Neural-network predictions for possibly hypothetical materials (not simulated directly):

1. orthorhombic GaTi2VO8 (space group Cmce): ML-r²SCAN and r²SCAN+rVV10 static dielectric constant ε_0 84
2. CaTeO3 (space group Pnma): ML-DFT (r2SCAN) static dielectric constant ε_0 11
3. triclinic Sb2OSeS (space group P-1): ML-HSE06+D3 static dielectric constant ε_0 36
4. tetragonal AgGaSnTe4 (space group I-4): ML-r²SCAN and r²SCAN+rVV10 static dielectric constant ε_0 13
5. orthorhombic Ba2ScGaO5 (space group Imma): ML-r²SCAN+U, with HSE06's ε∞ static dielectric constant ε_0 20
6. KScBr4 (space group Pnna): ML-r²SCAN and r²SCAN+rVV10 static dielectric constant ε_0 6.4
7. hexagonal B5C3N (space group P6_3mc): ML-DFT (r2SCAN) static dielectric constant ε_0 9
8. orthorhombic Ra2CrScO5 (space group Cmc2_1): ML-DFT (r2SCAN) static dielectric constant ε_0 16
9. triclinic Na2S2O7 (space group P-1): ML-r²SCANh static dielectric constant ε_0 5.8
10. RbAuS (space group Cmcm): ML-r²SCAN and r²SCAN+rVV10 static dielectric constant ε_0 7
11. triclinic K3MnS2Br3O6 (space group P-1): ML-r²SCAN and r²SCAN+rVV10 static dielectric constant ε_0 7
12. monoclinic Ba5Zr3As2Ru6O23 (space group P2/c): ML-r²SCAN and r²SCAN+rVV10 static dielectric constant ε_0 30